# Estimates from a network trained on simulations for known or invented materials (not calculations)

| Crystal | Method | Remark | Result |
|---|---|---|---|
| KTaO3–NaSbO3 heterointerface, (001) orientation, at the in-plane lattice constant of SrHfO3 | an ML model of a dielectric-dependent hybrid+SOC | this method failed a lab check | valence band lineup (KTaO3 measured from NaSbO3) 0.36 eV |
| LaScO3/BaZrSe3 on LaScO3(001) | an ML model of a dielectric-dependent hybrid+SOC | this method failed a lab check | valence band lineup (LaScO3 measured from BaZrSe3) -0.21 eV |
| β-AlxIn1−xGaO3 (x = 0.5)–β-(AlxGa1−x)2O3 (x = 0.125) heterointerface, (001) orientation, at the in-plane lattice constant of β-Al0.75Ga1.25O3 | an ML model of a dielectric-dependent hybrid+SOC | this method failed a lab check | valence band lineup (β-Al0.5In0.5GaO3 measured from β-Al0.25Ga1.75O3) 0.30 eV |
| PbZrO3–PbSnO3 heterointerface, (001) orientation, at the in-plane lattice constant of NaNbO3 | an ML model of a dielectric-dependent hybrid+SOC | this method failed a lab check | valence band lineup (PbZrO3 measured from PbSnO3) 0.41 eV |
| KNbO3/SrZr0.5Hf0.5O3 on LaScO3(001) | an ML model of a dielectric-dependent hybrid+SOC | this method failed a lab check | valence band lineup (KNbO3 measured from SrZr0.5Hf0.5O3) 0.64 eV |
| NaNbO3–CaSnO3 heterointerface, (001) orientation, at the in-plane lattice constant of LaAl0.5Y0.5O3 | an ML model of a dielectric-dependent hybrid+SOC | this method failed a lab check | valence band lineup (NaNbO3 measured from CaSnO3) 0.80 eV |
| CaZrO3–BaxCa1−xHfO3 (x = 0.5) heterointerface, (001) orientation, at the in-plane lattice constant of LaInO3 | an ML model of a dielectric-dependent hybrid+SOC | this method failed a lab check | valence band lineup (CaZrO3 measured from Ba0.5Ca0.5HfO3) 0.06 eV |
| PbHfO3–La0.5Y0.5Al0.25Sc0.75O3 heterointerface, (001) orientation, at the in-plane lattice constant of GdScO3 | an ML model of a dielectric-dependent hybrid+SOC | this method failed a lab check | valence band lineup (PbHfO3 measured from La0.5Y0.5Al0.25Sc0.75O3) 0.81 eV |
| β-(InxGa1−x)2O3 (x = 0.25)–β-Al0.5In0.25Ga1.25O3 heterointerface, (−201) orientation, at the in-plane lattice constant of β-AlIn0.25Ga0.75O3 | an ML model of a dielectric-dependent hybrid+SOC | this method failed a lab check | valence band lineup (β-In0.5Ga1.5O3 measured from β-Al0.5In0.25Ga1.25O3) 0.17 eV |
| PbSnxTi1−xO3 (x = 0.5)–NaTaO3 heterointerface, (001) orientation, at the in-plane lattice constant of BaHf0.25Ti0.75O3 | an ML model of a dielectric-dependent hybrid+SOC | this method failed a lab check | valence band lineup (PbSn0.5Ti0.5O3 measured from NaTaO3) 0.77 eV |
| KNbO3/BaSn0.25Ge0.75O3 on LaAl0.75Lu0.25O3(001) | an ML model of a dielectric-dependent hybrid+SOC | this method failed a lab check | valence band lineup (KNbO3 measured from BaSn0.25Ge0.75O3) -0.21 eV |
| β-(AlxGa1−x)2O3 (x = 0.75)–β-Al0.5In0.25Ga1.25O3 heterointerface, (001) orientation, at the in-plane lattice constant of β-Ga2O3 | an ML model of a dielectric-dependent hybrid+SOC | this method failed a lab check | valence band lineup (β-Al1.5Ga0.5O3 measured from β-Al0.5In0.25Ga1.25O3) -0.33 eV |
| β-In0.25Ga1.75O3/β-Al0.75Ga1.25O3 on β-Al0.75In0.5Ga0.75O3(−201) | an ML model of a dielectric-dependent hybrid+SOC | this method failed a lab check | valence band lineup (β-In0.25Ga1.75O3 measured from β-Al0.75Ga1.25O3) 0.15 eV |
| NaSbO3–PbTixGe1−xO3 (x = 0.25) heterointerface, (001) orientation, at the in-plane lattice constant of LaAl0.5Ga0.5O3 | an ML model of a dielectric-dependent hybrid+SOC | this method failed a lab check | valence band lineup (NaSbO3 measured from PbTi0.25Ge0.75O3) -1.95 eV |
| PbHf0.25Ge0.75O3/NaNbO3 on CaTiO3(001) | an ML model of a dielectric-dependent hybrid+SOC | this method failed a lab check | valence band lineup (PbHf0.25Ge0.75O3 measured from NaNbO3) 1.08 eV |
| KNbO3–PbZrO3 heterointerface, (001) orientation, at the in-plane lattice constant of SrHf0.25Sn0.75O3 | an ML model of a dielectric-dependent hybrid+SOC | this method failed a lab check | valence band lineup (KNbO3 measured from PbZrO3) -0.66 eV |
| β-Sc2O3–β-(AlxGa1−x)2O3 (x = 0.125) heterointerface, (−201) orientation, at the in-plane lattice constant of β-Ga2O3 | an ML model of a dielectric-dependent hybrid+SOC | this method failed a lab check | valence band lineup (β-Sc2O3 measured from β-Al0.25Ga1.75O3) 0.07 eV |
| LaAlO3–NaSbO3 heterointerface, (001) orientation, at the in-plane lattice constant of LaAl0.75Sc0.25O3 | an ML model of a dielectric-dependent hybrid+SOC | this method failed a lab check | valence band lineup (LaAlO3 measured from NaSbO3) 0.81 eV |
| β-Al1.5In0.25Ga0.25O3/β-AlGaO3 on β-AlIn0.25Ga0.75O3(001) | an ML model of a dielectric-dependent hybrid+SOC | this method failed a lab check | valence band lineup (β-Al1.5In0.25Ga0.25O3 measured from β-AlGaO3) -0.17 eV |
| PbTiO3/Ba0.5Ca0.5Sn0.25Ge0.75O3 on SrSnO3(001) | an ML model of a dielectric-dependent hybrid+SOC | this method failed a lab check | valence band lineup (PbTiO3 measured from Ba0.5Ca0.5Sn0.25Ge0.75O3) 1.29 eV |
| AgNbO3–SrHfO3 heterointerface, (001) orientation, at the in-plane lattice constant of SrTiO3 | an ML model of a dielectric-dependent hybrid+SOC | this method failed a lab check | valence band lineup (AgNbO3 measured from SrHfO3) 1.26 eV |
| SrZrO3–KTaxSb1−xO3 (x = 0.5) heterointerface, (001) orientation, at the in-plane lattice constant of BiAlO3 | an ML model of a dielectric-dependent hybrid+SOC | this method failed a lab check | valence band lineup (SrZrO3 measured from KTa0.5Sb0.5O3) 0.43 eV |
| β-Al0.75In0.5Ga0.75O3–β-Al0.25In0.25Ga1.5O3 heterointerface, (010) orientation, at the in-plane lattice constant of β-Sc2O3 | an ML model of a dielectric-dependent hybrid+SOC | this method failed a lab check | valence band lineup (β-Al0.75In0.5Ga0.75O3 measured from β-Al0.25In0.25Ga1.5O3) 0.05 eV |
| PbHfO3/Ba0.5Sr0.5HfO3 on BaZr0.5Sn0.5O3(001) | an ML model of a dielectric-dependent hybrid+SOC | this method failed a lab check | valence band lineup (PbHfO3 measured from Ba0.5Sr0.5HfO3) 1.08 eV |